Neither calculated nor measured, every value below is a machine-learned model's estimate of what the named method would find. Some random noise has been added.

What does ML-predicted DFT-HSE06 give for the binding energy (positive if they attract) (between neutral defects) of a nearest-neighbor As$_\text{O}$–Cl$_\text{O}$ pair in ZnO? 1.6 eV.
Question: For a complex of interstitial Ni and Si substituting for O in monoclinic hafnium dioxide (P2_1/c), what is the binding energy (positive if they attract) (between neutral defects) in ML-predicted DFT-HSE06? Answer: 3.2 eV.
For the B_Sc–S_O complex in cubic Sc2O3, the ML-predicted DFT-HSE06 binding energy (positive if they attract) (between neutral defects) is 1.4 eV.
In the ML-predicted DFT-HSE06 description of the tin–sodium complex (Sn_{Ge}–Na_{i}) in α-quartz GeO2 (No. 152), the binding energy (positive if they attract) (between neutral defects) is 1.26 eV.
For a vacancy of O next to interstitial Cu in Si2N2O (Cmc21), we find the ML-predicted DFT-HSE06 binding energy (energy released on pairing) for neutral defects to be about 2.7 eV.
The ML-predicted DFT-r2SCAN prediction for the segregation energy (minimum dopant energy over interface sites minus its energy within the semiconductor) of Bi on the Si sublattice at the buried interface of LaPd₃ (relaxed from COD 1523422)-covered Si(001) (remark: an idealized interface) is -1.55 eV.
According to ML-predicted DFT-r2SCAN, the interfacial segregation energy for the Ge_Si substitutional defect at the plane of contact between PtIn₂ and Si(001) (remark: an idealized interface) equals 0.2 eV.
Based on ML-predicted DFT-r2SCAN, the best-site segregation energy (interface minus semiconductor interior) for CaSi on Si(110) with an interstitial Zr atom at the interface (remark: an idealized interface) is estimated at about -0.6 eV.
